Approximate values: calculated results with some random noise added.

Property: per-defect segregation energy; system: a Σ5(310) boundary in Cu with co-segregated S (interstitial position 1) and O (open substitutional position); approximate r2SCAN (Ansatz, on a learned potential's structure, mesh ang: 45) value: -1.2 eV.
What does approximate LDA (VASP, on a learned potential's structure) give for the per-defect segregation energy of a Σ13(510) grain boundary in Mo with S in hole 1? -2.58 eV.
In this work, the per-defect segregation energy for a Σ3(111) boundary in copper containing an interstitial sulfur impurity at site 3 at the approximate r2SCAN (Ansatz, relaxing) level is about 0.02 eV.
With the approximate LDA (VASP, on a learned potential's structure, mesh ang: 32) functional, the per-defect segregation energy for the C-decorated (10-13) grain boundary of Ru (interstitial site no. 1) works out to -1.67 eV.
Applied to the Cu Σ5(210) grain boundary with substitutional S at the tight site in a 2-fold supercell, approximate r2SCAN (VASP, on a learned potential's structure, coarse mesh) gives the per-defect segregation energy as about -0.6 eV.
[approximate LDA (Quantum ESPRESSO, on a learned potential's structure, mesh ang: 32)] The per-defect segregation energy for a Σ11(113) grain boundary in Rh with H in hole 1 and H in hole 2 is -0.07 eV.
Within the approximate r2SCAN (Ansatz, relaxing) approximation, the per-defect segregation energy for a Σ7(123) grain boundary in Mo, second form, with O in hole 3 takes the value about -2.9 eV.
If you need the per-defect segregation energy for a (10-15) grain boundary in Ru with S in hole 2, approximate r2SCAN (Ansatz, on a learned potential's structure, mesh ang: 32) gives about -2.0 eV.
